Estimates from a network trained on simulations for materials that may not exist (not calculations)

Crystal; Symmetry; Case; Functional; Valence band maximum below the vacuum level [eV]
Y2ScP3Se12; P3m1; (0001) surface, from the bulk band edges; ML-HSE06 hybrid DFT; 6.47
K7BaPdTa7O24; R3m; (11-20) facet, from the bulk band edges; ML-r2SCAN+rVV10; 6.72
SrS (strontium sulfide); Cmcm; (010) facet, from the bulk band edges; ML-r2SCAN+rVV10; 4.41
SnSe; Pnma; (101) surface, from the bulk band edges; ML-r2SCAN+rVV10; 4.77